Approximate values from a learned model for real and hypothetical materials (not simulated directly).

[ML-HSE06 hybrid DFT] MnCr2SnF12 (R3): high-frequency relative permittivity = 2.4
[ML-HSE06 hybrid DFT] C₂H₈B₂F₆MgNO (Cmcm): high-frequency relative permittivity = 2.0